Mg9Te7SeS in P3 was studied in ML-r²SCAN+rVV10, where its estimated band gap E_g equals 2.84 eV. Within ML-r²SCAN with HSE06 band edges, the point defect S_i in yttrium carbodiimide (Y2(CN2)3) in R-3c (growth conditions most conducive to defect formation) (remark: further charges may be stable) is found to have an energy of defect formation with the Fermi level at the gap centre of 2.42 eV. Sr2AgCl6 in P21/c was studied in ML-HSE06+D3, where its estimated band gap E_g equals 1.60 eV. pseudo-hollandite RbCr5Se8 was studied in ML-r²SCAN+D4, where its shear elastic modulus equals 31.2 GPa.